Estimated by a model fitted to DFT

crystal  method  remark  work of separation [J/m²]
cubic TaC(100)/rutile RuO₂(100) interface  ML-estimated r²SCAN+rVV10  -  2.06
P63/mmc MoS2(0001) on R-3m LaCuO2(01-12)  ML-estimated r²SCAN+rVV10  -  0.45
fcc Au(110)/cubic ZrOS(110) interface  ML-estimated r²SCAN+rVV10  this method failed a lab check: work of separation  1.1
tetragonal Sr₃SiO₅(110)/perovskite YScO₃(110) interface  ML-estimated r²SCAN+rVV10  -  1.69
bcc W(110)/bcc Mo(100) interface  ML-estimated r²SCAN+rVV10  -  5.71
orthorhombic NiGe(001)/tetragonal Zr₃Te(110) interface  ML-estimated r²SCAN+rVV10  -  4.31
B2 ErMg(111)/orthorhombic ScGe₂(010) interface  ML-estimated r²SCAN+rVV10  -  2.78
R-3m RbHoS2(0001) on R3m InSe(0001)  ML-estimated r²SCAN+rVV10  -  0.21
fcc Rh(110)/tetragonal CuGaSe₂(110) interface  ML-estimated r²SCAN+rVV10  this method failed a lab check: work of separation  2.6
Pca21 ZrO2(110) on Ama2 Sr2GeSe4(010)  ML-estimated r²SCAN+rVV10  -  0.92